W4CoTi3 (F-43m) was studied in ML-DFT (r2SCAN), where its estimated band gap equals 0.00 eV.
YNi on InGaAs2(110) was studied in ML-DFT (r2SCAN), where its interfacial energy per unit area (γ$_{int}$) equals -1.38 J m⁻².
the Pd$_{3}$Pt/a-HfO$_{2}$ interface was studied in ML-DFT (r2SCAN) (remark: a learned potential made the glass; this method failed a lab check), where its gate electrode EWF equals 4.94 eV.
a-SiO$_{2}$/(Gd,Ac)O$_{x}$/a-HfO$_{2}$ (Gd:Ac = 75:25 in the interlayer) was studied in ML-DFT (r2SCAN) (remark: a learned potential made the glass; this method failed a lab check; the HfO2 is largely crystalline), where its change in threshold voltage equals -0.498 V.
Ag$_{4}$Sn (P2$_{1}$/m) was studied in ML-DFT (PBEsol), where its estimated band gap equals 0.00 eV.
Within ML-r2SCANh, ScSe2 (Pnnm) is found to have a static dielectric constant κ of 17.2.
Within ML-r2SCAN+rVV10, HgIn$_{2}$O$_{4}$ (Fd-3m) is found to have a hole effective mass m$_{h}$* of 2.69 m_e.
Within ML-r2SCAN+rVV10, non-crystalline Zr$_{0.54}$B$_{0.46}$O$_{1.2}$N$_{0.38}$ (remark: a learned potential made the glass) is found to have a dens. of 4.31 g/cm3.
Within ML-r2SCAN+rVV10 with HSE06 band edges, the I4/mcm Fe$_{2}$B (101)/P6$_{3}$/mmc WSe$_{2}$ (0001) interface (remark: this method failed a lab check) is found to have an n-type SBH of 0.47 eV.
C6H10Br4FeN2 (P21/m) was studied in ML-DFT (r2SCAN), where its high-frequency dielectric constant ε$_{∞}$ (r2SCAN) equals 3.15.
Within ML-r2SCAN+rVV10, a F-43m ZnS (111)B/Pnma CoB (110) stack (remark: this method failed a lab check) is found to have a work of interfacial separation of 1.93 J m⁻².
the Mg$_{x}$Zn$_{1-x}$O (x = 0.375)/GaN interface (substrate: Cd$_{0.25}$Zn$_{0.75}$O(0001)) was studied in ML-HSE06+SOC (remark: this method failed a lab check), where its valence band discontinuity ΔE$_{v}$ (positive if higher in Mg$_{0.375}$Zn$_{0.625}$O) equals -0.35 eV.
A dilute Co solute in Y (Fm-3m) was studied in ML-DFT (r2SCAN), where its enthalpy of dissolution of the solute from its elemental form equals 0.87 eV.
Within ML-r2SCAN+rVV10, Pt$_{3}$Sn (111) in contact with fluorite-type ThO$_{2}$ (111) (remark: this method failed a lab check) is found to have a work of separation (WoS) of 1.02 J m⁻².
Within ML-HSE06+SOC, the InAs/Al$_{0.125}$Ga$_{0.875}$As$_{0.375}$Sb$_{0.625}$ interface (substrate: InP(001)) (remark: this method failed a lab check) is found to have a conduction band discontinuity ΔE$_{c}$ (positive if higher in Al$_{0.125}$Ga$_{0.875}$As$_{0.375}$Sb$_{0.625}$) of 0.82 eV.
Cu$_{4}$PRh$_{2}$Se$_{12}$ (P4) was studied in ML-DFT (r2SCAN), where its unscreened plasma frequency equals 1.68 eV.